This document contains no calculations or measurements, only machine-learned estimates of what each named method would give. Some random noise has been added.

The neutral-state binding energy that ML-HSE06 assigns to an interstitial Pd atom and the O_i defect side by side in silicon is 0.8 eV.
The ML-HSE06 value of the neutral-pair binding energy (positive when the pair is more stable than its separate neutral parts) for a pair of adjacent defects in SiGe, ordered as zinc blende (the real alloy is random) comprising a single Nb interstitial and one Bi atom in place of a host Si atom is about 0.2 eV.
Evaluating the segregation energy for an extra Al atom between lattice sites at the boundary between Ge(110) and a film of CuGa2 (remark: an idealized interface) with ML-r2SCAN gives -2.45 eV.
The defect-pair binding energy that ML-HSE06 assigns to interstitial Mn next to the As-on-C substitution in SiC (F-43m) (remark: all defects neutral) is about 0.7 eV.
The ML-HSE06 result for the total complex binding energy (summed formation energies of the neutral constituents minus that of the neutral cluster) of a monovacancy with two Ga and two Se substituted in its first shell in Ge is about 5.74 eV.
Turning to H at a site normally held by Si adjacent to the Cd_Ge substitutional defect in SiGe, ordered as zinc blende (the real alloy is random), the ML-HSE06 binding energy (energy released when two neutral defects form a neutral pair) amounts to 1.4 eV.
When rutile TiO2 containing the W_i defect and the Al_i defect as nearest neighbours is treated with ML-HSE06, the pair binding strength (energy by which the neutral pair lies below its separate neutral constituents) is -0.7 eV.
According to ML-r2SCAN+rVV10, the work of separation after relaxation for C-ended tungsten carbide-type WC(0001) covered first with 1/2 ML of Mn and then with Os(0001) (remark: this method has passed no lab check, and failed one on pairs that react) equals 3.5 J/m².
ML-HSE06 pair dissociation energy (energy needed to split the neutral pair into isolated neutral defects) for Pt at an interstitial site in the first coordination shell of a single Bi atom replacing In in bixbyite In2O3: about 1.5 eV.
Note on substitutional Sn at the junction of TaC and SiGe(110) (remark: an idealized interface): dopant segregation energy (positive if the dopant prefers the semiconductor interior to every interface site) with ML-r2SCAN is -0.5 eV.
